- P63/mmc Nb4AlC3(0001) on P42/mnm SnO2(100): ML-r2SCAN+rVV10 with HSE06 band edges (remark: this method failed a lab check) n-type barrier height -0.51 eV
- hexagonal CdS (10-10) contacted by Nb₂AlC (10-10): ML-r2SCAN+rVV10 with HSE06 band edges (remark: this method failed a lab check) n-type barrier height 0.18 eV
- KNdS₂ (0001) contacted by HoMg (100): ML-r2SCAN+rVV10 with HSE06 band edges (remark: this method failed a lab check; 4f levels left out) n-type barrier height 1.73 eV
- P-62m Pd2Si(11-21) on I4mm Pb2ZrTiO6(110) [perovskite (100)]: ML-r2SCAN+rVV10 with HSE06 band edges (remark: this method failed a lab check) n-type barrier height 1.03 eV
- CaCd₂As₂ (0001) contacted by HfTe₅ (010): ML-r2SCAN+rVV10 with HSE06 band edges (remark: this method failed a lab check) n-type barrier height 1.11 eV
- ZnSe (110) contacted by TiSi (001), coincidence cell 2: ML-r2SCAN+rVV10 with HSE06 band edges (remark: this method failed a lab check) n-type barrier height 0.75 eV
- MgO (100) contacted by Sb (0001): ML-r2SCAN+rVV10 with HSE06 band edges (remark: this method failed a lab check) n-type barrier height 4.52 eV
- AlInN₂ (010) [wurtzite (10-10)] contacted by NbIr₃ (110): ML-r2SCAN+rVV10 with HSE06 band edges (remark: this method failed a lab check) n-type barrier height 0.61 eV